Neural-network predictions for materials that may not exist (not simulated directly).

Formula; Space group; Functional; Static dielectric constant ε0
Mg8 Ni2 O5 Se5; P1; ML-r²SCAN+U and HSE06; 14
ZnIn2S4 (indium zinc sulfide); I-42m; ML-r²SCAN and r²SCAN+rVV10; 9
As12 Hg1 Si6 Zn5; I-4; ML-r²SCANh; 13
Hf10Bi2Se3O20; P21; ML-DFT-HSE06; 25
F5 Fe1 Sr1; P2_1/c; ML-r²SCAN+U and HSE06; 9
Mg1 O16 Ti4 V7; R-3m; ML-r²SCAN+U and PBEsol+U; 14
ordered AgIn0.5Al0.5Se1.5S0.5; P-1; ML-DFT-r2SCAN; 9
B3 Li4 N2 O7 Y1; Cc; ML-r²SCAN, with HSE06's ε∞; 7
B2 O7 Ti2; P2_1/m; ML-DFT-HSE06; 20
Ag1 Al1 Be2 S4; Pc; ML-r²SCAN and r²SCAN+rVV10; 8
Cu1 Ni1 O2; Cmmm; ML-DFT-r2SCAN; 12
O9 S5 Sn3 Ta2; F222; ML-r²SCAN and r²SCAN+rVV10; 23